compound; symmetry; case; method; remark; result
Al2O3–CaO glass (40.8 mol% Al2O3, 59.2 mol% CaO); -; -; ML-r²SCAN with HSE06's shift; "a learned potential made the glass; this method failed a lab check"; predicted optical band gap (Tauc) 5.34 eV
Ir(100)–BiOI monolayer interface; -; -; ML-r²SCAN+rVV10 with HSE06 band edges; this method failed a lab check; electron Schottky barrier -0.34 eV
P; R-3m, #166; dilute Hf solute; ML-r²SCAN+rVV10; -; heat of solution ΔH_sol from the pure element -0.61 eV
As16Te23S61 glass (at.%); -; -; ML-r²SCAN+D3; a learned potential made the glass; predicted E_gap (excl. tail states) 1.53 eV
Fd-3m ZnAl2O4(110) on P-3m1 Ho2O2Se(0001), fit 2; -; -; ML-r²SCAN+rVV10 with HSE06 band edges; 4f levels left out; barrier height for holes going from the film to the substrate -2.64 eV
pyrochlore Gd2Ti2O7 (110); -; -; an ML model of the study of adsorption in HSE06 (starting from r²SCAN's structures); -; HSE06 adsorption energy of OH 1.33 eV
K3LiSn4F12; Fddd; -; ML-DFT (r2SCAN); -; hole effective mass 3.18 m_e
GdAlO3(001) [Pnma]/ThNiSn(110) [F-43m]; -; -; ML-r²SCAN+rVV10 with HSE06 band edges; 4f levels left out; barrier height for holes going from the film to the substrate -3.97 eV
LiAlB4C4 (11-3); P2_1/c, #14; -; ML-DFT (r2SCAN); -; surface energy per unit area 1.72 J m⁻²
Rh(111) on MgF2(100) (rutile structure); -; -; ML-r²SCAN+rVV10 with HSE06 band edges; -; electron Schottky barrier 3.15 eV
AgCd2GaS4(100) [Pmn2_1]/SrGd2O4(001) [Pnma]; -; -; ML-r²SCAN+rVV10 with HSE06 band edges; 4f levels left out; barrier height for holes going from the film to the substrate 0.85 eV
P4Se96 glass (at.%); -; -; ML-DFT (r2SCAN); a learned potential made the glass; static dielectric constant 8.3